Surrogate-model predictions

Calculations on a vacancy of Si next to interstitial vanadium (V, which isn't a vacancy) in 4H-SiC (P63mc) with estimated HSE06 yield a binding energy of the complex (isolated defects minus complex) for (V_Si-vanadium_i)^2+ formed from V_Si^0 + vanadium_i^2+ of 3.87 eV.